Estimated by a model fitted to DFT

* zinc-blende GaAs, nearest-neighbor pair of a Fe atom at an interstitial site and Hf in place of one Ga atom: ML-estimated HSE06 (remark: shallow levels aren't counted) transition level above valence band (+2/+1) 0.41 eV
* hexagonal GeO2, single Sr atom replacing Ge paired with the Si-on-Ge substitution at nearest-neighbour distance: estimated HSE06 (remark: shallow levels aren't counted) transition level for +1/0 relative to the VBM 1.16 eV